Surrogate-model predictions

When the F_C-Mo_Si pair in 4H-SiC is calculated with ML-HSE06, the binding energy (positive if they attract) (F_C(+1) + Mo_Si(-1) → F_C–Mo_Si(0)) is 1.95 eV.

When P occupying one Hf site in the first coordination shell of one Ta atom in place of a host Hf atom in monoclinic HfO2 (P21/c) is calculated with surrogate HSE06 (remark: shallow levels aren't counted), the transition level above valence band (-2/-3) is 5.12 eV.